Bi2(TeO3)2(TeO4) (C2/c) / ML-DFT-r2SCAN / vib. free energy (298 K): 26 meV/atom
Sc5U4Ti14C21 (R3m) / ML-DFT-r2SCAN / FM stabilisation energy against the most favourable competing order: -3 meV per magnetic atom
Zr4Ga3 (P6/mmm) / ML-DFT-r2SCAN / vm: 3.9 km s⁻¹
MgPt4Sr3 (Pmma) / ML-DFT-r2SCAN / luminous transmittance of a 10 nm thick film: 34 %
In2WO7 (I4/m) / ML-DFT-r2SCAN / wavenumber of the most intense infrared band: 588 1/cm
CaAl2HfO6 (Pbca), (010) surface / ML-DFT-r2SCAN / azimuthally averaged tensile surface stress: -0.1 N/m
YCd6Ga (P4/mmm) / ML-DFT-r2SCAN / stiffness matrix element C33: 81 GPa
AgGa3As2Se2 (P-4m2), N(Se), at the defect's most favorable μ limit / ML-r2SCAN with HSE06 band edges (remark: further charges may be stable) / formation energy at the VBM for charge state 0: 2.8 eV
Ni2PaPuO8 (Cmmm) / ML-r2SCAN shifted to the HSE06 gap / theoretical maximum power conversion efficiency of a 0.5 μm thick solar cell from direct absorption: 18 %
Ta6NiRh5 (Immm) / ML-DFT-r2SCAN / spectral reflectance R(λ) at 450 nm: 57 %
CaCo2SeS4 (Imma) / ML-DFT-r2SCAN / figure of merit ρλ along the optimal transport axis: 26 ×10⁻¹⁶ Ω m²
Zn0.75Mg0.25S0.3125Te0.6875/cadmium sulfide heterojunction on a (110) CdS0.125Se0.875 substrate / ML-HSE06 + spin-orbit coupling / estimated bandgap of Zn0.75Mg0.25S0.3125Te0.6875: 1.7 eV
MnFe2F6 (Pm) / ML-r2SCAN+U / vib. free energy (50 K): 46 meV/atom
RhMgO2Cl (P21/m) / ML-r2SCAN+rVV10 shifted to the HSE06 gap / Abbe value: 18
ScHfV4 (F-43m) / ML-DFT-r2SCAN / sound velocity vT (shear mode): 1.6 km s⁻¹
GeMo2N4 (Pmn21) / ML-DFT-r2SCAN / CIE L*: 68